Q: What does ML-HSE06 give for Y on Zn's site in ZnO (space group P63mc) (remark: further charges may be stable)?
A: The trap level E$_t$ − E$_v$ (+1/0) is 2.5 eV.

Q: What does ML-HSE06 give for S on Al's site in Li2Al2SeS3 (space group C2) (remark: further charges may be stable)?
A: The trap level E$_t$ − E$_v$ (+1/0) is 1.4 eV.

Q: What does ML-r2SCAN with HSE06 band edges give for Sn on Ga's site in GaAs (space group P63mc) (remark: further charges may be stable)?
A: The trap level E$_t$ − E$_v$ (+1/0) is 1.3 eV.

Q: What does ML-HSE06 give for the H interstitial in Bi$_{14}$Mo$_5$O$_{36}$ (space group C2) (remark: further charges may be stable)?
A: The trap level E$_t$ − E$_v$ (+1/0) is 2.8 eV.

Task: estimate the ML-HSE06 result for a F dopant on a Se site in Cu$_3$NbSe$_2$S$_2$ (space group Cmm2) (remark: further charges may be stable).
Answer: trap level E$_t$ − E$_v$ (+1/0) 1.5 eV

Task: estimate the ML-r2SCAN with HSE06 band edges result for a F dopant on an O site in CaAgAsO$_4$ (space group Pnma) (remark: further charges may be stable).
Answer: trap level E$_t$ − E$_v$ (+1/0) 2.2 eV

Q: What does ML-r2SCAN with HSE06 band edges give for a N dopant on an O site in SrCaTiO$_4$ (space group P4/nmm) (remark: further charges may be stable)?
A: The trap level E$_t$ − E$_v$ (+1/0) is 1.4 eV.

Task: estimate the ML-r2SCAN with HSE06 band edges result for a Si dopant on a P site in Au$_3$SnP$_7$ (space group P2$_1$/m) (remark: further charges may be stable).
Answer: trap level E$_t$ − E$_v$ (+1/0) 0.0 eV

Q: What does ML-HSE06 give for a F dopant on an O site in BiVO$_4$ (space group Pbcn) (remark: further charges may be stable)?
A: The trap level E$_t$ − E$_v$ (+1/0) is 2.3 eV.

Q: What does ML-DD-RSH-CAM give for a Cr dopant on a vanadium site in Zn$_2$VN$_3$ (space group Cmc2$_1$) (remark: further charges may be stable)?
A: The trap level E$_t$ − E$_v$ (+1/0) is 1.2 eV.

Q: What does ML-HSE06 give for Rb vacancy in Rb2SnO3 (space group Cmcm) (remark: further charges may be stable)?
A: The trap level E$_t$ − E$_v$ (+1/0) is 0.3 eV.

Task: estimate the ML-r2SCAN with HSE06 band edges result for the Cu interstitial in ZnGeO$_3$ (space group R3c) (remark: further charges may be stable).
Answer: trap level E$_t$ − E$_v$ (+1/0) 3.7 eV